Within ML-r²SCAN, a-Si0.77B0.18Ge0.05O0.55N0.9 (remark: a learned potential made the glass) is found to have a static dielectric constant ε0 of 6.5.

amorphous Si55N29C8H8 at 2.494 g/cm³ was studied in ML-r²SCAN (remark: a learned potential made the glass), where its static dielectric constant ε0 equals 12.

Within ML-r²SCAN, a-(ZnO)0.71(HfO2)0.29 (remark: a learned potential made the glass) is found to have a static dielectric constant ε0 of 15.

amorphous In83Sn9Ni8 oxide was studied in ML-r²SCAN (remark: a learned potential made the glass), where its static dielectric constant ε0 equals 16.

amorphous Si79Y21 oxynitride with 33% N was studied in ML-r²SCAN (remark: a learned potential made the glass), where its static dielectric constant ε0 equals 8.

a-In10As25Te30Se35 (at.%) was studied in ML-r²SCAN (remark: a learned potential made the glass), where its static dielectric constant ε0 equals 20.

Within ML-r²SCAN, a-In29Te37Se20S14 (at.%) (remark: a learned potential made the glass) is found to have a static dielectric constant ε0 of 23.

amorphous Si73Fe27 oxynitride with 52% N was studied in ML-r²SCAN (remark: a learned potential made the glass), where its static dielectric constant ε0 equals 8.

amorphous Ta55Zn26Ti19 oxide was studied in ML-r²SCAN (remark: a learned potential made the glass), where its static dielectric constant ε0 equals 20.

Within ML-r²SCAN, amorphous Zr45Nb32Hf23 oxide (remark: a learned potential made the glass) is found to have a static dielectric constant ε0 of 22.

Within ML-r²SCAN, amorphous Si85Zr15 oxide (remark: a learned potential made the glass) is found to have a static dielectric constant ε0 of 4.9.

Within ML-r²SCAN, a-SiO2–ZrO2–Ga2O3 (79.8 mol% SiO2, 16.6 mol% ZrO2, 3.6 mol% Ga2O3) (remark: a learned potential made the glass) is found to have a static dielectric constant ε0 of 5.4.